Compound & Functional & Remark & Static dielectric constant \\
\hline
amorphous Si53N19H16Mo12 (2.401 g/cc) & ML-r2SCAN & a learned potential made the glass & 13.9 \\
amorphous HfO2-Sc2O3 (molar ratio 82.4:17.6) & ML-r2SCAN & a learned potential made the glass & 19.7 \\